Approximate values from a learned model for known or invented materials (not simulated directly).

At the ML-r²SCAN level, RuGaP (ruthenium gallium phosphide) (F-43m, #216) shows an unscreened free-carrier plasma energy ħω_p of 6.09 eV.

At the ML-r²SCAN level, La2Au4Sn3Ge (lanthanum gold tin germanide) (P-4m2, #115) shows an opaque-surface solar absorptance α_sol of 40.4 %.

According to ML-r²SCAN+rVV10, K6SeS5 (C2/m) (at 300 K) has a wavenumber below which vibrational modes carry 90% of the heat current of 97 1/cm.

At the ML-r²SCAN+rVV10 level, Sr8ScIn2Ru4CO24 (P21/m) shows an elastic modulus (E) of 188 GPa.

According to ML-r²SCAN+rVV10 shifted to the HSE06 gap, potassium tetrachloroiodate (I4/mcm, #140) has a real part of the refractive index at 589 nm with the electric field perpendicular to c of 1.99.

At the ML-r²SCAN+rVV10 shifted to the HSE06 gap level, SrPa2S6 (strontium protactinium sulfide) (P-31m, #162) shows a refractive-index anisotropy at 589 nm of 0.32.

At the ML-HSE level, La3BeNbPtO10 (P21, #4) shows a predicted min. direct gap of 3.56 eV.

At the ML-r²SCAN+rVV10 with HSE06 band edges level, I on Se's site in CaSe (Fm-3m) (in the growth that favours it most) (remark: further charges may be stable) shows a formation energy (charge -1, Fermi level at VBM) of 4.87 eV.